Note: every value here is a machine-learned estimate of the named method's result; none was calculated or measured. Some random noise has been added.

ML-HSE06 predicts the defect-defect binding energy for an extra W atom between lattice sites with interstitial Na as its nearest neighbour in SiGe (remark: all defects neutral) to be 0.7 eV.
For a system consisting of one P atom in place of a host Si atom at the interface between amorphous Al0.5Ca0.5O0.91N0.23 and Si3Ge(001) (remark: an idealized interface; a learned potential made the glass), the ML-r2SCAN dopant segregation energy (best interface site relative to the semiconductor interior, negative if the interface is preferred) is -0.6 eV.
The short answer is that the ML-r2SCAN segregation energy (minimum dopant energy over interface sites minus its energy within the semiconductor) for ZrOs (relaxed from COD 1523503) on Si(001) with the Ga-on-Si substitution at the interface (remark: an idealized interface) is -0.7 eV.
If you need the pair binding energy (neutral charge states, negative if unbound) for substitutional Ti on the Si site and a single Ti interstitial in adjacent positions in the silicon lattice, ML-HSE06 gives about 1.5 eV.
This section concerns Sb occupying one Si site at the plane of contact between CoSi2 and Si(111) (remark: an idealized interface), whose segregation energy (negative when the best interface site is more stable than a site inside the semiconductor) in ML-r2SCAN is about -0.9 eV.
For an interface between Y and Si(110) containing a single As atom replacing Si (remark: an idealized interface), the dopant segregation energy (positive if the dopant prefers the semiconductor interior to every interface site) at the ML-r2SCAN level of theory is about -0.9 eV.
For the Y-on-Zn substitution adjacent to Cl on the Te sublattice in zinc-blende ZnTe, ML-HSE06 gives the neutral-pair binding energy as about 0.9 eV.
[ML-HSE06] The pair dissociation energy (energy needed to split the neutral pair into isolated neutral defects) for Se on the S sublattice and Co substituting for W in adjacent positions in the bulk 2H-WS2 lattice is 0.3 eV.
The predicted neutral-pair binding energy (positive when the pair is more stable than its separate neutral parts) for the Hf_Cd substitutional defect and one Cr atom in an interstitial position in adjacent positions in the zinc-blende CdTe lattice, using ML-HSE06, is about 1.5 eV.
The short answer is that the ML-HSE06 pairwise binding energy for the Ru_i defect in the first coordination shell of substitutional vanadium on the Si site in SiGe (remark: all defects neutral) is 1.3 eV.
